Neither calculated nor measured, every value below is a machine-learned model's estimate of what the named method would find. Some random noise has been added.

The table lists the ML-predicted HSE06 binding energy for neutral pair from neutral constituents (> 0 is attractive) for interstitial Cl next to interstitial Pd in 3C-SiC (F-43m) as 2.23 eV.
Evaluating the binding energy (positive if they attract) (between neutral defects) for Ba on Si's site next to interstitial Pd in zinc-blende SiGe (F-43m, an ordered alloy) with ML-predicted HSE06 gives about 2.40 eV.
Our ML-predicted HSE06 estimate of the stepwise interstitial binding energy for the complex formed when an interstitial Mn atom joins a vacancy with four In on neighbouring lattice sites in Si-I (remark: all defects neutral) is about 1.5 eV.
The ML-predicted r2SCAN data give the work of separation (relaxed separated slabs minus the joined interface, per unit area, with the impurity on its preferred side) for the interface between Sb(0001) and S-terminated 211 MAX-structured Ti2SC(0001) containing 14.1 atoms of Cl per square nanometre (remark: not checked against measurements) as about 0.0 J/m².
What does ML-predicted HSE06 give for the binding energy Eb for neutral defects (energy released on pairing) of the (P_Si + Fᵢ) complex in zinc-blende Si₀.₅Ge₀.₅ (long-range-ordered alloy)? 1.38 eV.
If ML-predicted r2SCAN is used for S on a host lattice site placed at the PdSn3-on-Si(100) interface (remark: an idealized interface), the resulting interface segregation energy is about -2.6 eV.
System: the vacancy-centred Mg3V cluster in Ge with the Cu interstitial attached (remark: all defects neutral); functional: ML-predicted HSE06; binding energy of the added interstitial: about 2.1 eV.
The ML-predicted HSE06 functional places the pair binding energy (neutral pair from neutral constituents, positive = bound) for the complex formed by molybdenum in an interstitial position and a substitutional palladium impurity at the nitrogen site (Mo$_{i}$–Pd$_{N}$) in sinoite (Si$_2$N$_2$O) at 4.3 eV.
The E_b (neutral pair from neutral constituents, energy cost of separating the pair) for Ga on Si's site next to Sr on Si's site in α-quartz SiO2 (P3221), according to ML-predicted HSE06, is 2.0 eV.
Q: What is the ML-predicted HSE06 capture energy (drop in energy on adding one neutral interstitial to the neutral cluster) for the defect in diamond-cubic Ge (Fd-3m) made by adding Ag at an interstitial site to a vacancy whose nearest neighbours include two P? A: 3.7 eV.
We report the ML-predicted r2SCAN interface segregation energy (referenced to the dopant inside the semiconductor, negative if the best interface site attracts it) for the Mo_i defect at the Y/Si(111) interface (remark: an idealized interface) as about -1.24 eV.
